Q: What does ML-r²SCAN give for Sc3AlSe6 (Cmc21)?
A: The electron effective mass along c is 1.5 m_e.

Task: estimate the ML-r2SCAN+rVV10 result for Ca3Ce2ThP6 (C2/m).
Answer: electron effective mass along c 15 m_e